ML estimates for known or invented materials

With ML-HSE06, we obtain for CsZnGeTe3 (P4cc) a net spin moment of 0.00 μ_B/atom.
With ML-r2SCAN, we obtain for Ir$_{2}$La$_{3}$Os$_{5}$ (I4/mcm) a net spin moment of 0.00 μ_B/atom.
Calculations on Y2CoSi4 (Amm2) with ML-r2SCAN yield a net spin moment of 0.00 μ_B/atom.
Calculations on Ti2TaHg (P4/mmm) with ML-r2SCAN yield a net spin moment of 0.00 μ_B/atom.
Calculations on Ti2GaCo2Ge2Mn2 (P212121) with ML-r2SCAN yield a net spin moment of 0.48 μ_B/atom.
Calculations on C$_{6}$Ru$_{5}$V (Immm) with ML-r2SCAN yield a net spin moment of 0.00 μ_B/atom.
With ML-r2SCAN+rVV10, we obtain for S$_{2}$V$_{3}$ (I4/mmm) a net spin moment of 0.00 μ_B/atom.
Calculations on Ca2YGa15Ru12 (P4mm) with ML-r2SCAN yield a net spin moment of 0.00 μ_B/atom.
Calculations on Zr2Se2Te (C2/m) with ML-r2SCAN yield a net spin moment of 0.00 μ_B/atom.
Calculations on Ag$_{3}$Se$_{4}$ (Pm-3m) with ML-r2SCAN+rVV10 yield a net spin moment of 0.00 μ_B/atom.
With ML-r2SCAN, we obtain for NbGa2Ir (Ama2) a net spin moment of 0.00 μ_B/atom.
With ML-PBEsol, we obtain for NaAg3O4 (Pmmm) a net spin moment of 0.00 μ_B/atom.